# Surrogate-model predictions

[ML-DFT-r2SCAN] Sc6Ga5Sb [Cmmm, No. 65]: formation energy = -0.66 eV per atom
[ML-r2SCAN+rVV10 with HSE06 band edges] α2-Ti3Al(0001)/rhombohedral MgCN2(11-20) contact, lattice match 4 (remark: this method failed a lab check): n-type barrier height = 1.56 eV
[ML-DFT-r2SCAN] LiCdSb2O6F [Imma]: formation energy = -1.79 eV per atom
[ML-DFT-r2SCAN] CaMg3GeH3F7 [P-1]: hole effective mass = 2.76 m₀
[ML-r2SCAN+rVV10] Sr3GaSe4Br [Pnma, No. 62] (remark: without LO-TO splitting): highest optical phonon frequency at Γ = 281 cm⁻¹
[ML-r2SCAN+rVV10] a-Si–Al–Zr–O–N (22.8 at.% Si, 14.3 at.% Al, 1.5 at.% Zr, 43.5 at.% O and 17.8 at.% N) (remark: a learned potential made the glass): formation energy = -2.46 eV per atom
[ML-DFT-r2SCAN] PbTiO4 [Pc, No. 7]: conduction-band effective mass = 0.60 m₀
[ML-DFT-r2SCAN] CuIr3O4 [P-43n], (211) surface: surface energy = 0.94 J m-2
[ML-r2SCAN+rVV10 with HSE06 band edges] X1-La2SiO5(100)/monoclinic La2Si2O7(011) junction: VBO (La2SiO5 − La2Si2O7) = 0.02 eV
[ML-r2SCAN and r2SCAN+rVV10] CsTbCdTe3 [Cmcm]: ε∞ = 6.14
[ML-r2SCAN+rVV10] ScGa4BiSe3S4 [P-1, No. 2] (remark: without LO-TO splitting): highest optical phonon frequency at Γ = 378 cm⁻¹
[ML-r2SCAN+rVV10] Ba3ScO3Cl3 [Pnma, No. 62] (remark: without LO-TO splitting): highest optical phonon frequency at Γ = 673 cm⁻¹